Q: What does ML-r²SCAN+rVV10 give for the (112) surface of BaCoSi2Os2C4 in Cmcm, No. 63?
A: The surface energy is 1.6 J/m².

Task: estimate the ML-HSE06 result for the (301) surface of Rb2ZnCl4 in Pnma, No. 62 (from the bulk band edges).
Answer: ionization potential 7.7 eV

Q: What does ML-r²SCAN, quasi-harmonic to first order give for Co2ReTe5(TeH) in Pmn21?
A: The mean linear thermal expansion at 300 K by r2SCAN is 12 10⁻⁶/K.

Task: estimate the ML-r²SCAN result for the (110) surface of V7Se2Mo2 in C2/m, No. 12.
Answer: surface energy 1.7 J/m²

Q: What does ML-r²SCAN give for the (20-21) surface of CaAc3AlS7 in P6_3, No. 173?
A: The surface energy is 0.7 J/m².

Q: What does ML-r²SCAN+rVV10 give for a Cr(110)/B-terminated ReB2(0001) (rhenium diboride type) stack (remark: this method failed a lab check)?
A: The work of separation is 4.3 J/m².

Task: estimate the ML-r²SCAN result for amorphous As72B28 oxynitride with 18% N (remark: a learned potential made the glass).
Answer: static dielectric constant 8

Q: What does ML-r²SCAN+rVV10 give for ML α-In2Se3 (tetrahedral In down) in contact with Ru(0001)?
A: The unrelaxed work of separation is 2.2 J/m².

Task: estimate the ML model of a dielectric-dependent hybrid + SOC result for the SrSnO3–Ba0.5Ca0.5HfO3 heterointerface on a (001) GdScO3 substrate (remark: this method failed a lab check).
Answer: electron barrier from the first layer into the second 1.8 eV

Q: What does ML-r²SCAN give for a dilute Hf impurity in face-centered cubic Rh?
A: The heat of solution from its element is -2.6 eV.

Q: What does ML-r²SCAN with HSE06 band edges give for a strontium monovacancy (VSr) in SrY2Si3O10 in P-1, No. 2 (in the growth that favours it most) (remark: further charges may be stable)?
A: The formation energy with Fermi level in mid gap is 0.6 eV.

Q: What does ML-r²SCAN give for Sc4ZnPt in F-43m, No. 216?
A: The shear modulus is 33 GPa.

Q: What does ML-r²SCAN+D3 give for amorphous Se-Sb-Sn-S (31 at.% Sb, 22 at.% Sn and 14 at.% S, balance Se) (remark: a learned potential made the glass)?
A: The formation energy is -0.2 eV/atom.

Task: estimate the ML-r²SCAN+rVV10 result for Sn(101) [I4_1/amd]/V2AlC(0001) [P6_3/mmc], lattice match 2 (remark: this method failed a lab check).
Answer: work of separation 3.3 J/m²

Q: What does ML-r²SCAN give for the (103) surface of SmIr2Si2 in I4/mmm?
A: The work function is 4.2 eV.

Task: estimate the ML-r²SCAN result for LaCu2Bi2 in I4/mmm, No. 139.
Answer: energy of formation -0.3 eV per atom

Task: estimate the ML-HSE06 on a learned potential's paths result for V_{Si} migration in CoSi2 in P6_222, No. 180 (path: the easiest).
Answer: migration barrier 0.6 eV

Q: What does ML-r²SCAN+rVV10 give for monolayer HfS2 on Au(111)?
A: The unrelaxed work of separation is 0.5 J/m².

Task: estimate the ML-r²SCAN+rVV10 result for amorphous tantalum zinc niobium oxide (Ta0.56Zn0.32Nb0.12O2.02) (remark: a learned potential made the glass).
Answer: formation energy -2.7 eV/atom

Task: estimate the ML-r²SCAN+rVV10 result for La2O2Se(0001) [P-3m1]/Cu(100) [Fm-3m], lattice match 2 (remark: this method failed a lab check).
Answer: work of separation 1.2 J/m²

Q: What does ML-r²SCAN+rVV10 give for NiAl(110) on GaPO4(01−12) (berlinite structure) (remark: this method failed a lab check)?
A: The work of separation is 0.9 J/m².

Task: estimate the ML-r²SCAN, quasi-harmonic to first order result for Mo2AgB2 in Immm, No. 71.
Answer: mean linear thermal expansion at 300 K by r2SCAN 8 10⁻⁶/K

Task: estimate the ML-r²SCAN result for a dilute Zr impurity in body-centered cubic Nb.
Answer: heat of solution from its element 0.4 eV

Task: estimate the ML model of a learned potential result for amorphous Se-Ga-Te-Sc (23 at.% Ga, 14 at.% Te and 10 at.% Sc, balance Se).
Answer: density 4.6 g/cm³

Q: What does ML-r²SCAN+rVV10 give for amorphous P58Sn26Co16 oxide (remark: a learned potential made the glass)?
A: The Young's modulus is 65 GPa.

Q: What does ML-r²SCAN give for KAlPH in P3m1, No. 156?
A: The hole mass is 1.1 m_e.

Q: What does ML-r²SCAN give for AuYSnSe3 in C2/m, No. 12 (remark: without LO-TO splitting)?
A: The top optical phonon is 207 cm⁻¹.

Q: What does ML-r²SCAN give for Nb2Fe4Pd2C in P3m1?
A: The plasma frequency is 2.2 eV.

Task: estimate the ML-r²SCAN with HSE06 band edges result for Hf2Cu on In2AsP(001) (remark: this method failed a lab check).
Answer: electron barrier -0.1 eV

Task: estimate the ML-r²SCAN with HSE06 band edges result for an arsenic-for-tellurium substitution (AsTe) in RbTe2O6 in C2/m, No. 12 (remark: further charges may be stable).
Answer: transition level above valence band (0/-1) 1.1 eV

Task: estimate the ML-r²SCAN+rVV10 with HSE06 band edges result for I4/m Hf5Te4(110) on Fm-3m CaS(100), fit 2 (remark: this method failed a lab check).
Answer: electron barrier 0.8 eV

Task: estimate the ML-HSE06 + SOC result for the GaSb–In0.1875Al0.75Ga0.0625As0.8125Sb0.1875 heterointerface on a (001) InP substrate (remark: this method failed a lab check).
Answer: electron barrier from the first layer into the second -0.1 eV